# Predictions of a model fitted to DFT for materials that may not exist

According to ML-HSE06, the GdO3PdRb(100) surface (C2/m, no. 12) (from the bulk band edges) has an IP of 3.2 eV. At the ML-r²SCAN+rVV10 level, HIK2Se (R3m, no. 160) shows a modulus of rigidity of 6 GPa. At the ML-r²SCAN level, the a-SiO2/a-HfO2 interface with Mo–W oxide interlayer (cation ratio 75:25) (remark: a learned potential made the glass; this method failed a lab check; the HfO2 is largely crystalline) shows a threshold voltage shift of -0.22 V. At the ML-r²SCAN level, Cu15Si4Pt24Au5 (P2/m) shows a predicted band gap Eg of 0.0 eV. According to ML-r²SCAN+rVV10, InSiS (R-3m) (at 300 K) has a κL (isotopically pure) of 19 W m⁻¹ K⁻¹. According to ML-r²SCAN with hybrid band edges, amorphous Sc0.9Ga0.1O1.5 in contact with InAlAs2 (remark: a learned potential made the glass; this method failed a lab check) has an electron injection barrier of 1.7 eV. According to ML-r²SCAN with HSE06's shift, amorphous Si0.75Bi0.15Sr0.1O1.825 (remark: a learned potential made the glass; this method failed a lab check) has a predicted optical gap E_opt from Tauc extrapolation of 5.0 eV. According to ML-r²SCAN+rVV10, AsI5Sr4 (C2/m, no. 12) has a conduction-band effective mass of 0.5 m₀. At the ML-r²SCAN+rVV10 level, TmNiSb(100) with a CuScS2(11-20) overlayer (remark: this method failed a lab check) shows a work of separation of 1.5 J/m2. According to ML-r²SCAN+rVV10, amorphous H0.79C0.21 (mass density 2.213 g cm⁻³) (remark: a learned potential made the glass) has a formation energy per atom of -0.2 eV/atom. According to ML-r²SCAN, La2Zn4In3Al (P-4m2) has a predicted band gap Eg of 0.0 eV. At the ML-r²SCAN level, Sr9Zn4 (I4/m) shows a formation enthalpy of -0.1 eV/atom. At the ML-r²SCAN with HSE06 band edges level, an oxygen-on-fluorine antisite defect in cuspidine (Ca4F2O7Si2) (remark: further charges may be stable) shows a (0/-) CTL above the VBM of 1.8 eV. At the ML-r²SCAN+rVV10 with HSE06 band edges level, As vacancy in Ga5Al3As8 (P-4) (in the growth that favours it most) (remark: further charges may be stable) shows a formation energy with the Fermi level at midgap of 2.9 eV. At the ML-r²SCAN+rVV10 level, 1L-phosphorene/As(0001) shows a Wad (unrelaxed) of 0.3 J/m2. At the ML-r²SCAN level, AgBiFO4P (C2/c, no. 15) shows a conduction-band effective mass of 0.9 m₀. According to ML-r²SCAN+rVV10, Al3AsSe3 (R3m, no. 160) (absolute temperature 300 K) has a κL (isotopically pure) of 15 W m⁻¹ K⁻¹. At the ML-HSE06 + SOC level, a Ge0.875Sn0.125/Hg0.1875Mg0.8125S0.75Se0.25 heterostructure grown on GaAs(110) (remark: this method failed a lab check) shows an electron barrier from Ge0.875Sn0.125 into Hg0.1875Mg0.8125S0.75Se0.25 of 0.1 eV. At the ML-DD-r²SCANH with spin-orbit coupling level, AsInO3 (Pnma, no. 62) shows a predicted band gap Eg of 4.0 eV. At the ML-r²SCAN+U level, CuO8Rb2VW (Pm, no. 6) shows a modulus of rigidity of 19 GPa. According to ML-r²SCAN, RhAs on top of AlP(110) has an interfacial energy per unit area (γ_int) of 0.7 J/m2. According to ML-RPBE, the C49 Ge2Ti(130) surface has a RPBE ΔE_ads(*H) of 0.1 eV. According to ML-r²SCAN, B5IrMn2 (P-3m1, no. 164) has a modulus of rigidity of 157 GPa. At the ML-r²SCAN with HSE06 band edges level, an arsenic-for-molybdenum substitution in Mo2O11P2 (Pnma, no. 62) (remark: further charges may be stable) shows a (0/-) CTL above the VBM of 2.7 eV. According to ML-HSE06, amorphous Ge7S31Sb12Se50 (remark: a learned potential made the glass) has a predicted band gap (tail states excluded) of 2.1 eV. According to ML-r²SCAN+rVV10 with HSE06 band edges, 1L-GeS/In(001) (remark: this method failed a lab check) has a ΦBn of 0.8 eV. At the ML-r²SCAN level, Cs5Ir16O34Sc (P-1, no. 2) shows a predicted band gap Eg of 0.0 eV. According to ML-r²SCAN, GdNd3O7Zn (P6_3, no. 173) has a formation enthalpy of -3.3 eV/atom. According to ML-r²SCAN+rVV10, AuGeS7Y3 (P6_3, no. 173) (remark: without LO-TO splitting) has a highest phonon wavenumber at q = 0 (without LO–TO splitting) of 433 1/cm. At the ML-r²SCAN level, the (210) surface of AgPd (Pm-3m) shows a work function of 4.6 eV. At the ML-r²SCAN+U level, the CuO6Tb3(110) surface (P-1, no. 2) shows a surface energy per unit area of 1.0 J/m2. According to ML-r²SCAN with HSE06 band edges, NbIr on AlN(000-1) (remark: this method failed a lab check) has a ΦBn of 2.2 eV.